Machine-learning estimates, not calculations

We ran ML-r²SCAN+rVV10 on hexagonal NdGa₂(0001) on top of monoclinic AlNbO₄(20-1) (remark: this method failed a lab check: work of separation) and found that its work of separation is 1.77 J/m².
When B2 VTc(100) on top of antiperovskite Ti₃AlN(111) is calculated with ML-r²SCAN+rVV10, the work of separation is 5.05 J/m².
When tetragonal Ca₄As₂O(001) on top of orthorhombic Te₂SO₇(110) is calculated with ML-r²SCAN+rVV10, the work of separation is 1.2 J/m².
When hexagonal WC(10-10) on top of tetragonal Ca₄As₂O(103) is calculated with ML-r²SCAN+rVV10 (remark: this method failed a lab check: work of separation), the work of separation is 2.15 J/m².
When antifluorite Rh₂P(111) on top of bcc Ta(100) is calculated with ML-r²SCAN+rVV10, the work of separation is 4.43 J/m².
When cubic AuZn(111) on top of rhombohedral HgIn(10-14) is calculated with ML-r²SCAN+rVV10, the work of separation is 1.72 J/m².
We ran ML-r²SCAN+rVV10 on rhombohedral SbI₃(01-12) on top of tetragonal Ca₃BN₃(110) and found that its work of separation is 0.48 J/m².
We ran ML-r²SCAN+rVV10 on tetragonal TiAl(101) on top of bcc Nb(100) and found that its work of separation is 3.49 J/m².
When CsCl-type HoHg(110) on top of α-MoB(001) is calculated with ML-r²SCAN+rVV10, the work of separation is 2.88 J/m².
When Cd(0001) on TiSi₂(001) (C54 structure) is calculated with ML-r²SCAN+rVV10 (remark: this method has passed no lab check, and failed one on pairs that react), the work of separation is 1.57 J/m².
We ran ML-r²SCAN+rVV10 on cubic ZrRu(100) on top of β-Mo₂N(001) and found that its work of separation is 3.91 J/m².
When trigonal IrGe₄(0001) on top of hexagonal NiAs(10-11) is calculated with ML-r²SCAN+rVV10, the work of separation is 2.22 J/m².
When hexagonal Zn(10-10) on top of tetragonal Ba₂ZnN₂(110) is calculated with ML-r²SCAN+rVV10 (remark: this method failed a lab check: work of separation), the work of separation is 1.23 J/m².
We ran ML-r²SCAN+rVV10 on C15 YNi₂(110) on top of zinc-blende AlSb(110) (remark: this method failed a lab check: work of separation) and found that its work of separation is 2.57 J/m².
When Pm-3m VTc(111) on I41/amd Sn(110) is calculated with ML-r²SCAN+rVV10, the work of separation is 3.47 J/m².
When rock-salt ThSe(100) on top of tetragonal CuAu(101) is calculated with ML-r²SCAN+rVV10, the work of separation is 2.03 J/m².
When cubic NbC(100) on top of trigonal Zr₅Te₆(11-20) is calculated with ML-r²SCAN+rVV10, the work of separation is 1.65 J/m².
When bcc Cr(100) on top of fcc Rh(111) is calculated with ML-r²SCAN+rVV10, the work of separation is 4.68 J/m².
When Im-3m Cs(110) on Pa-3 PdAs2(100) is calculated with ML-r²SCAN+rVV10, the work of separation is 1.11 J/m².
We ran ML-r²SCAN+rVV10 on hexagonal Pt₂B(0001) on top of bcc K(111) and found that its work of separation is 1.66 J/m².
When trigonal SiTe₂(0001) on top of B2 TiRe(111) is calculated with ML-r²SCAN+rVV10, the work of separation is 2.89 J/m².
When CuZn(110) on Si-ended V₃Si(111) (A15 structure) is calculated with ML-r²SCAN+rVV10 (remark: this method has passed no lab check, and failed one on pairs that react), the work of separation is 3.22 J/m².
We ran ML-r²SCAN+rVV10 on Pnma LaGaO3(110) on R-3 ZnSnF6(01-12) and found that its work of separation is 0.67 J/m².
When I-42m Ag2BaGeS4(001) on P2/c MgWO4(010) is calculated with ML-r²SCAN+rVV10, the work of separation is 0.5 J/m².